Formula, Symmetry, Case, Theory, Remark, Result
PtMnSc2C(103) surface, "P4/mmm, No. 123", -, ML-r²SCAN, -, work function 3.39 eV
amorphous Al50Si22Ba17Sc11 oxide, -, -, ML-r²SCAN+rVV10, a learned potential made the glass, density 3.45 g/cm³
Fe4Ti3O12, "I-43d, No. 220", -, ML-r²SCAN, -, estimated band gap 1.77 eV
ZnMg2SeS2, "Cmc21, No. 36", point defect Ni_Mg, ML-HSE06, further charges may be stable, transition level above valence band (0/-1) 2.64 eV
C5H12ClNO2, "P21, No. 4", point defect Va_H, ML-HSE06, further charges may be stable, transition level above valence band (+1/0) 1.49 eV
ZnH2S2O8, "P21/c, No. 14", -, ML-r²SCAN, -, energy of formation -1.37 eV per atom
MgGaTa(102) surface, "I4/mmm, No. 139", -, ML-r²SCAN, -, surface energy 1.55 J/m²
amorphous Fe56Ta34Lu10 oxide, -, -, ML-r²SCAN+rVV10, a learned potential made the glass, Young's modulus 94 GPa
Ge40Si6Se54 glass, -, -, ML-r²SCAN+D3, a learned potential made the glass, estimated gap without tail states 1.63 eV
La3Y3Cu3Ni9Pt2, F-43m, -, ML-r²SCAN, -, energy of formation -0.43 eV per atom
IrAuO4, "P42/m, No. 84", -, ML-GGA-PBEsol, -, shear modulus 51 GPa
Al4PdHf3(104) surface, "P4/mmm, No. 123", -, an ML model of the study of adsorption in HSE06 (starting from r²SCAN's structures), -, adsorption energy of H by HSE06 -1.09 eV
Sn11Ba18Te71 glass, -, -, ML-r²SCAN with HSE06's shift, a learned potential made the glass; this method failed a lab check, estimated Tauc gap 0.83 eV
LuGe3WN7, P21/m, -, ML-r²SCAN and HSE06, -, electronic permittivity 5.48
MoEr2Y2O9, "C2/c, No. 15", -, ML-r²SCAN, -, energy of formation -3.47 eV per atom
"Ge/AlSb0.4375As0.5625 heterojunction, (110) orientation, at the in-plane lattice constant of ZnSe0.9375Te0.0625", -, -, ML-HSE06+SOC, this method failed a lab check, hole barrier from the first layer into the second 0.53 eV
BeO(11−20) (wurtzite type)–Ag(111) interface, -, -, ML-r²SCAN+rVV10 with HSE06 band edges, -, electron barrier 4.98 eV
Mg2InSbSe2, P63mc, (11-20) surface, ML-r²SCAN+rVV10, -, surface energy 0.50 J/m²
Si0.73Al0.27O1.573N0.194 glass, -, -, ML-r²SCAN with HSE06's shift, a learned potential made the glass; this method failed a lab check, estimated Tauc gap 6.19 eV
hexagonal Cr2AlC(10-10)/trigonal Si3N4(10-10) interface, -, -, ML-r²SCAN+rVV10 with HSE06 band edges, this method failed a lab check, electron barrier 3.92 eV
Li8GeO6, "P63cm, No. 185", -, ML-r²SCAN, -, estimated band gap 4.60 eV
amorphous Ti47Ge30Te19Nb4 oxide, -, -, ML-r²SCAN, a learned potential made the glass, static dielectric constant 17.0
Cs2PtI4, P4/mmm, "(111) surface, from the bulk band edges", ML-r²SCAN+rVV10, -, ionization potential 5.50 eV
ordered LaTe0.5S2.5(10-2) surface, "P21/m, No. 11", -, ML-r²SCAN+rVV10, -, ionization potential 5.51 eV
KTlAl2Cl8, R-3, -, ML-r²SCAN+rVV10, -, mean electron mass 0.97 electron masses
Na4P2S6, C2/m, -, ML-r²SCAN, without LO-TO splitting, top optical phonon 591 cm⁻¹
Ti2Zn8IrPt, P-3, -, ML-r²SCAN, -, energy of formation -0.34 eV per atom
Y4Ga2O, I4/mmm, (001) surface, ML-r²SCAN, -, work function 2.95 eV
1:2 ordered perovskite Ta2NiSr3O9(0001) surface, -, from the bulk band edges, ML-r²SCAN+U, -, ionization potential 4.65 eV
Nb2PdY2, "P63/mmc, No. 194", -, ML-r²SCAN, -, estimated band gap 0.00 eV
Ga4AgPd3La2, "P-4m2, No. 115", -, ML-r²SCAN, -, bulk modulus 100 GPa
Ni3N2O8(011) surface, "P21/c, No. 14", from the bulk band edges, ML-r²SCAN+U, -, ionization potential 7.49 eV